Surrogate-model predictions

I4/mmm Gd<sub>2</sub>BiO<sub>2</sub>(103)/Fm-3m Co<sub>2</sub>MnGa(110) by surrogate r²SCAN+rVV10 -> interfacial work of separation 1.77 J/m2
P6<sub>3</sub>/mmc Os(10-10)/C2/m Al<sub>2</sub>O<sub>3</sub>(100) by surrogate r²SCAN+rVV10 (remark: this method failed a lab check: work of separation) -> interfacial work of separation 1.09 J/m2
Fm-3m Pt(100)/P-1 Nb<sub>2</sub>Se<sub>9</sub>(001) by surrogate r²SCAN+rVV10 (remark: this method failed a lab check: work of separation) -> interfacial work of separation 1.84 J/m2
Im-3m Na(110)/R-3m CdCN<sub>2</sub>(11-20) by surrogate r²SCAN+rVV10 (remark: this method failed a lab check: work of separation) -> interfacial work of separation 0.95 J/m2
Pnma Cr3C2(001) on Cmcm ZrGe2(010) by surrogate r²SCAN+rVV10 -> interfacial work of separation 4.27 J/m2
P21/m Nb2Se3(10-1) on F-43m GaAs(110) by surrogate r²SCAN+rVV10 (remark: this method failed a lab check: work of separation) -> interfacial work of separation 0.35 J/m2
P6<sub>3</sub>/m Ti<sub>3</sub>Se<sub>4</sub>(10-10)/R-3m PtTe(0001) by surrogate r²SCAN+rVV10 -> interfacial work of separation 1.06 J/m2
I4/mmm Mn2Au(001) on P63/mmc Er(10-11) by surrogate r²SCAN+rVV10 -> interfacial work of separation 2.91 J/m2
Cmcm ZrGe<sub>2</sub>(001)/P4<sub>2</sub>/mnm MgF<sub>2</sub>(100) by surrogate r²SCAN+rVV10 (remark: this method failed a lab check: work of separation) -> interfacial work of separation 0.5 J/m2
I4/m Zr5Te4(110) on C2/m NbAs2(001) by surrogate r²SCAN+rVV10 -> interfacial work of separation 1.5 J/m2
Ta(110) deposited on ZrO<sub>2</sub>(111) (baddeleyite structure) by surrogate r²SCAN+rVV10 (remark: this method failed a lab check: a work of adhesion's change between two substrates) -> interfacial work of separation 2.31 J/m2
P6/mmm LaGa<sub>2</sub>(10-11)/I-42m Cu<sub>2</sub>ZnSiTe<sub>4</sub>(110) by surrogate r²SCAN+rVV10 (remark: this method failed a lab check: work of separation) -> interfacial work of separation 1.06 J/m2
Ama2 Sr<sub>2</sub>GeSe<sub>4</sub>(010)/Fm-3m GeTe(110) by surrogate r²SCAN+rVV10 -> interfacial work of separation 0.48 J/m2
P4<sub>2</sub>/n Ag<sub>4</sub>SiO<sub>4</sub>(111)/Cmcm NaAlF<sub>4</sub>(010) by surrogate r²SCAN+rVV10 -> interfacial work of separation 0.48 J/m2
P6<sub>3</sub>/mmc Na<sub>3</sub>P(10-10)/Cmcm Ca<sub>3</sub>VN<sub>3</sub>(010) by surrogate r²SCAN+rVV10 -> interfacial work of separation 0.83 J/m2
Ni(001) deposited on PtSi(011) (MnP type) by surrogate r²SCAN+rVV10 (remark: this method has passed no lab check, and failed one on pairs that react) -> interfacial work of separation 3.66 J/m2
I4/mmm SnF<sub>4</sub>(001)/Pm-3m RbMnF<sub>3</sub>(100) by surrogate r²SCAN+rVV10 -> interfacial work of separation 0.38 J/m2
I-42d CuGaS2(110) on Pm-3m Sr3BiN(110) by surrogate r²SCAN+rVV10 -> interfacial work of separation 1.27 J/m2
Fm-3m Pd(100) on Pm-3m TiRe(100) by surrogate r²SCAN+rVV10 -> interfacial work of separation 5.03 J/m2
P63/mmc Tc(10-10) on Fm-3m Ag(100) by surrogate r²SCAN+rVV10 -> interfacial work of separation 2.88 J/m2
P6/mmm BaAg5(0001) on Fm-3m Ni(111) by surrogate r²SCAN+rVV10 -> interfacial work of separation 2.53 J/m2
Pa-3 CuS2(110) on P63/mmc WS2(0001) by surrogate r²SCAN+rVV10 (remark: this method failed a lab check: work of separation) -> interfacial work of separation 0.25 J/m2
Fd-3m ZrMo<sub>2</sub>(100)/Pa-3 PdAs<sub>2</sub>(100) by surrogate r²SCAN+rVV10 -> interfacial work of separation 3.75 J/m2
P6<sub>3</sub>/mcm Hf<sub>5</sub>Ge<sub>3</sub>(10-10)/Pm-3m PrMg(100) by surrogate r²SCAN+rVV10 -> interfacial work of separation 2.48 J/m2